{"compound": "cubic SrZn3Ti4O12", "space_group": "Im-3", "method": "ML-DFT-r2SCAN", "net magnetic moment [μB/atom]": 0.00}
{"compound": "Cs3ZrSb8", "space_group": "C2", "method": "ML-DFT-r2SCAN", "net magnetic moment [μB/atom]": 0.00}
{"compound": "GdTcSi3", "space_group": "I4mm", "method": "ML-DFT-r2SCAN", "net magnetic moment [μB/atom]": 0.00}
{"compound": "Au3CeNp2Te6", "space_group": "C2/m", "method": "ML-DFT-r2SCAN", "net magnetic moment [μB/atom]": 0.04}
{"compound": "monoclinic Sn4SiO4Te2S4", "space_group": "P21", "method": "ML-r²SCANh", "net magnetic moment [μB/atom]": 0.00}
{"compound": "tetragonal In2GeTe", "space_group": "I-42d", "method": "ML-DFT-r2SCAN", "net magnetic moment [μB/atom]": 0.00}
{"compound": "trigonal Ba8Mo3N8", "space_group": "P3", "method": "ML-DFT-r2SCAN", "net magnetic moment [μB/atom]": 0.00}
{"compound": "orthorhombic NaY2SbSe4", "space_group": "Cmcm", "method": "ML-DFT-r2SCAN", "net magnetic moment [μB/atom]": 0.00}